Predictions of a model fitted to DFT (not calculations):

Task: estimate the ML-HSE06 with spin–orbit coupling result for a GaAs1−xSbx (x = 0.75)/Al0.0625Ga0.9375As0.4375Sb0.5625 heterostructure, strained to AlAs0.4375Sb0.5625 (001) (remark: this method failed a lab check).
Answer: hole barrier from the first layer into the second 0.16 eV

Task: estimate the ML-HSE06 with spin–orbit coupling result for an In0.1875Ga0.8125As0.0625Sb0.9375/In0.625Al0.25Ga0.125As0.1875P0.8125 heterostructure, strained to In0.75Ga0.25As (110) (remark: this method failed a lab check).
Answer: hole barrier from the first layer into the second 1.13 eV

Task: estimate the ML-HSE06 with spin–orbit coupling result for a ZnxCd1−xSe (x = 0.6875)/Al0.125Ga0.875As0.625P0.375 heterostructure, strained to Zn0.875Cd0.125Se (001) (remark: this method failed a lab check).
Answer: hole barrier from the first layer into the second -0.69 eV

Q: What does ML-HSE06 with spin–orbit coupling give for an AlxGa1−xSb (x = 0.0625)/InxAl1−xSb (x = 0.375) heterostructure, strained to GaAs0.4375Sb0.5625 (001) (remark: this method failed a lab check)?
A: The hole barrier from the first layer into the second is 0.11 eV.

Q: What does ML-HSE06 with spin–orbit coupling give for In0.875Ga0.125As/In0.1875Al0.8125P0.125Sb0.875 on InP(001) (remark: this method failed a lab check)?
A: The hole barrier from the first layer into the second is -0.37 eV.

Q: What does ML-HSE06 with spin–orbit coupling give for GaAs0.6875Sb0.3125/Al0.5Ga0.5Sb on GaSb(001) (remark: this method failed a lab check)?
A: The hole barrier from the first layer into the second is 0.11 eV.

Q: What does ML-HSE06 with spin–orbit coupling give for an InxAl1−xP (x = 0.5)/AlAs1−xPx (x = 0.875) heterostructure, strained to GaAs (001) (remark: this method failed a lab check)?
A: The hole barrier from the first layer into the second is 0.06 eV.

Q: What does ML-HSE06 with spin–orbit coupling give for a ZnTe/InAs1−xPx (x = 0.75) heterostructure, strained to ZnTe (001) (remark: this method failed a lab check)?
A: The hole barrier from the first layer into the second is 0.13 eV.

Task: estimate the ML-HSE06 with spin–orbit coupling result for an Al0.375Ga0.625As0.625P0.375/InxAl1−xP (x = 0.875) heterostructure, strained to InP (001) (remark: this method failed a lab check).
Answer: hole barrier from the first layer into the second 0.39 eV

Q: What does ML-HSE06 with spin–orbit coupling give for In0.5Ga0.5As/In0.4375Al0.5625As0.3125Sb0.6875 on GaSb(001) (remark: this method failed a lab check)?
A: The hole barrier from the first layer into the second is -0.09 eV.

Q: What does ML-HSE06 with spin–orbit coupling give for an AlAs1−xSbx (x = 0.6875)/In0.1875Al0.3125Ga0.5As0.8125Sb0.1875 heterostructure, strained to GaAs (001) (remark: this method failed a lab check)?
A: The hole barrier from the first layer into the second is 0.23 eV.

Q: What does ML-HSE06 with spin–orbit coupling give for an InAs1−xPx (x = 0.625)/AlAs1−xSbx (x = 0.625) heterostructure, strained to GaSb (001) (remark: this method failed a lab check)?
A: The hole barrier from the first layer into the second is -0.21 eV.